Approximate values: calculated results with some random noise added.

Method: approximate r2SCAN with HSE06 band edges; property: Schottky barrier height for holes; structure: crystalline AlTc on amorphous Al2O3 with 7 O/nm² between them (remark: a learned potential made the glass; doubtful); value: about 3.89 eV.
Within the approximate r2SCAN+rVV10 with HSE06 band edges approximation, the Schottky barrier height for holes for the cubic V3Sb(100)/tetragonal Ba3SiO5(001) contact (remark: this method failed a lab check: a barrier's change between two metals on one substrate) takes the value 2.51 eV.
In this work, the Schottky barrier height for holes for a W5Si3/Si(111) stack, with Pt segregation (remark: this method failed its lab check) at the approximate r2SCAN with HSE06 band edges level is about 0.56 eV.
Note that the approximate r2SCAN with HSE06 band edges Schottky barrier height for holes for Al on AlSb(110) (remark: this method failed a lab check: a barrier's change between two contacts on one III–V crystal; this method failed a lab check: a barrier's change between two nitrides or other such compounds on Si or Ge) is about 1.1 eV.
Here the VBO (semiconductor − the insulator) for amorphous Mg0.7Tb0.3O1.15 on GaN (remark: a learned potential made the glass; 4f levels left out) is given by approximate r2SCAN with hybrid band edges as 1.1 eV.
Question: For a-Al2O3 with a NbRu overlayer (remark: a learned potential made the glass; doubtful), what is the Schottky barrier height for holes in approximate r2SCAN with HSE06 band edges? Answer: 4.39 eV.
For a PtZn/InAlAs2(001) stack (remark: this method failed its lab check), the Schottky barrier height for holes expected from approximate r2SCAN with HSE06 band edges is about 1.15 eV.
The approximate r2SCAN with HSE06 band edges value of the Schottky barrier height for holes for a Cr/GaN(000-1) stack (remark: this method failed its lab check) is about 2.66 eV.
Our approximate r2SCAN with HSE06 band edges estimate of the Schottky barrier height for holes for a LaZn/4H-SiC(000-1) stack (remark: this method failed its lab check) is about 0.6 eV.
The predicted Schottky barrier height for holes for the rock-salt NdTe(100)/trigonal La2O2S(01-11) contact (remark: this method failed a lab check: a barrier's change between two metals on one substrate; 4f levels left out), using approximate r2SCAN+rVV10 with HSE06 band edges, is 3.28 eV.
The entry for Pm-3m Ti3AlC(100) on I41/a BaWO4(001) (remark: this method failed a lab check: a barrier's change between two metals on one substrate) records the approximate r2SCAN+rVV10 with HSE06 band edges Schottky barrier height for holes as 4.6 eV.
